{"compound": "hexagonal Al2RhHf6", "space_group": "P-62m", "method": "ML-r²SCAN", "reflectance (650 nm) [%]": 50.2}
{"compound": "monoclinic Au3Pd8In2Mg3", "space_group": "C2/m", "method": "ML-r²SCAN", "reflectance (650 nm) [%]": 63.4}
{"compound": "tetragonal Ce2Mn4Zn4Si3Pt3", "space_group": "P-4m2", "method": "ML-r²SCAN", "reflectance (650 nm) [%]": 52.0}
{"compound": "orthorhombic AlZn5Pt6", "space_group": "Immm", "method": "ML-r²SCAN", "reflectance (650 nm) [%]": 58.5}
{"compound": "trigonal In2Mg3Sc4", "space_group": "P-3m1", "method": "ML-r²SCAN", "reflectance (650 nm) [%]": 56.5}
{"compound": "hexagonal Zr5MgN6", "space_group": "P6_3cm", "method": "ML-r²SCAN+rVV10", "reflectance (650 nm) [%]": 73.6}
{"compound": "Ba5Mg4P", "space_group": "P4/mmm", "method": "ML-r²SCAN", "reflectance (650 nm) [%]": 42.1}
{"compound": "rhombohedral PtBa2Sb", "space_group": "R3m", "method": "ML-r²SCAN+rVV10", "reflectance (650 nm) [%]": 39.4}
{"compound": "Ir4RhAu", "space_group": "P4/mmm", "method": "ML-r²SCAN", "reflectance (650 nm) [%]": 78.1}
{"compound": "tetragonal Ga3Zn4FeSr2", "space_group": "P-4m2", "method": "ML-r²SCAN", "reflectance (650 nm) [%]": 59.7}
{"compound": "hexagonal CuLaSb", "space_group": "P6_3/mmc", "method": "ML-r²SCAN", "reflectance (650 nm) [%]": 50.4}
{"compound": "orthorhombic Ru4PtIrLa2", "space_group": "Amm2", "method": "ML-r²SCAN", "reflectance (650 nm) [%]": 62.8}
{"compound": "monoclinic Ru2ZnAlSr4", "space_group": "C2/m", "method": "ML-r²SCAN+rVV10", "reflectance (650 nm) [%]": 48.1}
{"compound": "orthorhombic Ga4MgSc", "space_group": "Immm", "method": "ML-r²SCAN", "reflectance (650 nm) [%]": 63.8}
{"compound": "Hf2Pt9P", "space_group": "P4/mmm", "method": "ML-r²SCAN", "reflectance (650 nm) [%]": 53.9}
{"compound": "monoclinic Sc4Ce2Ge2C3N", "space_group": "C2/m", "method": "ML-r²SCAN", "reflectance (650 nm) [%]": 44.8}
{"compound": "monoclinic Ag7Ga2Ta6Sr", "space_group": "C2/m", "method": "ML-r²SCAN", "reflectance (650 nm) [%]": 57.6}
{"compound": "orthorhombic MgInFeB2", "space_group": "Amm2", "method": "ML-r²SCAN", "reflectance (650 nm) [%]": 51.7}
{"compound": "rhombohedral Mn6Si", "space_group": "R-3m", "method": "ML-r²SCAN", "reflectance (650 nm) [%]": 49.1}
{"compound": "tetragonal Tc6MoGe", "space_group": "P4/mmm", "method": "ML-r²SCAN", "reflectance (650 nm) [%]": 64.6}
{"compound": "tetragonal Au9Cu2Ga3Nb2Y2", "space_group": "I4/mmm", "method": "ML-r²SCAN", "reflectance (650 nm) [%]": 60.0}
{"compound": "Zr2PdPtCu2In2", "space_group": "P-4m2", "method": "ML-r²SCAN", "reflectance (650 nm) [%]": 48.8}
{"compound": "HfMnRuIr", "space_group": "F-43m", "method": "ML-r²SCAN", "reflectance (650 nm) [%]": 51.5}
{"compound": "orthorhombic YbSi5In6", "space_group": "Cmmm", "method": "ML-r²SCAN", "reflectance (650 nm) [%]": 63.1}